Neural-network predictions for possibly hypothetical materials (not simulated directly):

Y₆CoCl₁₀ [P1̄, No. 2], (001) surface, from the bulk band edges by ML-HSE06 → E_vac − E_VBM 4.18 eV